1. triclinic C27H29NO6S (010) (P1): ML-r2SCAN meta-GGA ionization potential 5.28 eV
2. triclinic Na4PdP2S8 (131) (P-1): ML-r2SCAN+D3 ionization potential 5.42 eV
3. hexagonal La(BF4)3 (10-10) (P63/m): ML-r2SCAN meta-GGA ionization potential 10.27 eV
4. Sr6FeN5 (P63/mcm), (0001) surface: ML-r2SCAN meta-GGA ionization potential 1.98 eV